Estimates for ideal, clean interfaces

We ran ML-r²SCAN+rVV10 on Pd (111)/CaZrO₃ (001) (remark: this method failed a lab check: a work of adhesion's change between two substrates) and found that its work of separation is 1.36 J m-2. We ran ML-r²SCAN+rVV10 on CaIn₂P₂ (0001) on BeS (111)B and found that its work of separation is 0.87 J m-2. We ran ML-r²SCAN+rVV10 on Pnma SrNbO3(010) on Fm-3m YSe(100) and found that its work of separation is 1.86 J m-2. We ran ML-r²SCAN+rVV10 on Zr (0001)/VSi₂ (11−21) (remark: this method has passed no lab check, and failed one on pairs that react) and found that its work of separation is 4.06 J m-2. We ran ML-r²SCAN+rVV10 on ZrSi₂ (001) on MgTiO₃ (01-12) (remark: this method failed a lab check: work of separation) and found that its work of separation is 1.44 J m-2. We ran ML-r²SCAN+rVV10 on Pm-3m TmMg(100) on F-43m GaAs(110) (remark: this method failed a lab check: work of separation) and found that its work of separation is 2.39 J m-2. When Fm-3m Co2MnSn(110) on P-6m2 TaN(10-10) is calculated with ML-r²SCAN+rVV10, the work of separation is 2.44 J m-2. We ran ML-r²SCAN+rVV10 on Ba₂ZnBi₂ (110) on CuRhO₂ (10-14) and found that its work of separation is 1.85 J m-2. When TaN (11-20) (P-6m2) on VNi₃ (001) is calculated with ML-r²SCAN+rVV10, the work of separation is 4.39 J m-2. We ran ML-r²SCAN+rVV10 on Rh (001)/Ni₂B (101) (remark: this method has passed no lab check, and failed one on pairs that react) and found that its work of separation is 4.61 J m-2. We ran ML-r²SCAN+rVV10 on Ni₃C (01-12) on MgCu₂ (110) and found that its work of separation is 3.57 J m-2. When Cu₃Al (021) on BaS₃ (100) is calculated with ML-r²SCAN+rVV10 (remark: this method failed a lab check: work of separation), the work of separation is 1.59 J m-2.